Estimates, from a fitted model

compound | ML-estimated static dielectric constant
MgSTa2O8: 14.8
Er0.9Bi0.1NiO3 [P63cm]: 17.9
K2CsTcI7: 7.4
Mo3PbO10: 22.9
NdNbN2O [C2/m]: 86
NaNdTi2O6: 103
PbGeTeS6: 26.2
Ba2Eu0.5Nd0.5NbCe0.018O6.04: 38.9
Ag0.94K0.06Br: 11.6
Sr4TmB3O10: 10.6
Nd1.5Gd0.5Se3: 21.1
K2TiO3 [C2/c]: 10.1
Ba2MgC2O7: 8.5
SrSiF6: 7.2
NbY3Te3O4: 21.7
SrHf0.6Ti0.4O3: 55